Predictions of a model fitted to DFT for materials that may not exist (not calculations)

With ML-DFT-r2SCAN, we obtain for monoclinic CaSnSi₂O₇ (C2) a high-frequency dielectric constant of 3.04.
Calculations on cubic Ba₂GaSbO₆ (Fm3̄m) with ML-DFT-r2SCAN yield an ε∞ (r2SCAN) of 4.49.
With ML-DFT-HSE06, we obtain for triclinic FrCoF₄ (P1̄) a high-frequency dielectric constant of 2.47.
With ML-DFT-HSE06, we obtain for orthorhombic SrTcO₃ a high-frequency dielectric constant of 6.01.
Calculations on Bi3GaS6 (R3m) with ML-r2SCAN and r2SCAN+rVV10 yield a high-frequency dielectric constant of 10.5.
With ML-DFT-HSE06, we obtain for cubic HgIn₂Se₄ (Fd3̄m) a high-frequency dielectric constant of 9.0.
With ML-r2SCAN and r2SCAN+rVV10, we obtain for monoclinic Tl₃Cu₃Ta₂S₈ (C2) a high-frequency dielectric constant of 6.27.
Calculations on monoclinic Bi₆NiO₈(SO₄)₂ (C2) with ML-DFT-HSE06 yield a high-frequency dielectric constant of 4.34.
Calculations on cubic Cd₈Se₇S (F4̄3m) with ML-r2SCAN and r2SCAN+rVV10 yield a high-frequency dielectric constant of 6.42.
With ML-HSEsol, we obtain for rhombohedral Ga₄SiS₈ (R3m) a high-frequency dielectric constant of 6.23.
Calculations on orthorhombic V₂O₃Cl (Imma) with ML-r2SCAN+U and HSE06 yield a high-frequency dielectric constant of 5.09.
Calculations on tetragonal Cu₂GeO₄ (I4̄2d) with ML-DFT-r2SCAN yield an ε∞ (r2SCAN) of 4.78.